# Values estimated by a neural network for materials that may not exist (not simulated directly)

Calculations on SrSnC (P63/mmc) with ML-r²SCAN yield an orientation-averaged linear expansion coefficient α(300 K) of 12.2 ×10⁻⁶ K⁻¹. Calculations on hexagonal V3Se4 (P63/m) with ML-r²SCAN yield an orientation-averaged linear expansion coefficient α(300 K) of 13.4 ×10⁻⁶ K⁻¹. With ML-r²SCAN, we obtain for orthorhombic Zr8Sc9N11 (Cmcm) an orientation-averaged linear expansion coefficient α(300 K) of 6.8 ×10⁻⁶ K⁻¹. With ML-r²SCAN, we obtain for hexagonal Nb5Sr6 (P63/mcm) an orientation-averaged linear expansion coefficient α(300 K) of 13.5 ×10⁻⁶ K⁻¹. With ML-r²SCAN, we obtain for cubic Fe3Co (Pm-3n) an orientation-averaged linear expansion coefficient α(300 K) of 10.3 ×10⁻⁶ K⁻¹. With ML-r2SCAN+rVV10, we obtain for CdZn4S5 (Imm2) an orientation-averaged linear expansion coefficient α(300 K) of 6.2 ×10⁻⁶ K⁻¹. With ML-r2SCAN, quasi-harmonic to first order, we obtain for tetragonal La5PtZn4 (P4/mmm) a r2SCAN-calculated average linear thermal expansivity at T = 300 K of 14.0 ×10⁻⁶ K⁻¹. Calculations on ZnSc2O4 spinel with ML-r²SCAN yield an orientation-averaged linear expansion coefficient α(300 K) of 7.3 ×10⁻⁶ K⁻¹. With ML-r2SCAN, quasi-harmonic to first order, we obtain for monoclinic CoIn3N4 (C2/m) a r2SCAN-calculated average linear thermal expansivity at T = 300 K of 6.3 ×10⁻⁶ K⁻¹. With ML-r2SCAN, quasi-harmonic to first order, we obtain for orthorhombic ScNiB (Pnma) a r2SCAN-calculated average linear thermal expansivity at T = 300 K of 9.3 ×10⁻⁶ K⁻¹. With ML-r²SCAN, we obtain for orthorhombic La5Zn2N2 (Ima2) an orientation-averaged linear expansion coefficient α(300 K) of 10.4 ×10⁻⁶ K⁻¹. With ML-r2SCAN, quasi-harmonic to first order, we obtain for Ba2BN2H (Pnma) a r2SCAN-calculated average linear thermal expansivity at T = 300 K of 15.2 ×10⁻⁶ K⁻¹. With ML-r²SCAN, we obtain for hexagonal CoRu7 (P-6m2) an orientation-averaged linear expansion coefficient α(300 K) of 7.1 ×10⁻⁶ K⁻¹. With ML-r2SCAN, quasi-harmonic to first order, we obtain for tetragonal TiCoSbO6 (P42nm) a r2SCAN-calculated average linear thermal expansivity at T = 300 K of 5.3 ×10⁻⁶ K⁻¹. Calculations on cubic Sc3SnB (Pm-3m) with ML-r²SCAN yield an orientation-averaged linear expansion coefficient α(300 K) of 8.8 ×10⁻⁶ K⁻¹. With ML-r²SCAN, we obtain for tetragonal YB2O4 (I41/a) an orientation-averaged linear expansion coefficient α(300 K) of 6.2 ×10⁻⁶ K⁻¹. With ML-r2SCAN, quasi-harmonic to first order, we obtain for orthorhombic HfC (Cmce) a r2SCAN-calculated average linear thermal expansivity at T = 300 K of 5.3 ×10⁻⁶ K⁻¹. Calculations on HfNiBe (Cmcm) with ML-r2SCAN, quasi-harmonic to first order yield a r2SCAN-calculated average linear thermal expansivity at T = 300 K of 9.2 ×10⁻⁶ K⁻¹. With ML-r²SCAN, we obtain for hexagonal LaRhSb (P63/mmc) an orientation-averaged linear expansion coefficient α(300 K) of 11.3 ×10⁻⁶ K⁻¹. Calculations on Mg2Ti4PbSb (P4/mmm) with ML-r2SCAN, quasi-harmonic to first order yield a r2SCAN-calculated average linear thermal expansivity at T = 300 K of 12.3 ×10⁻⁶ K⁻¹. With ML-r²SCAN, we obtain for Fe3Be2 (P4/mbm) an orientation-averaged linear expansion coefficient α(300 K) of 10.1 ×10⁻⁶ K⁻¹. Calculations on triclinic ordered TiSi0.4375Sn0.4375Ge0.125 (P-1) with ML-r2SCAN, quasi-harmonic to first order yield a r2SCAN-calculated average linear thermal expansivity at T = 300 K of 9.9 ×10⁻⁶ K⁻¹. Calculations on triclinic K4Cd3Ag2C3S12 (P-1) with ML-r²SCAN yield an orientation-averaged linear expansion coefficient α(300 K) of 24.1 ×10⁻⁶ K⁻¹. Calculations on tetragonal SrBr2 (P42/mnm) with ML-r²SCAN yield an orientation-averaged linear expansion coefficient α(300 K) of 15.7 ×10⁻⁶ K⁻¹.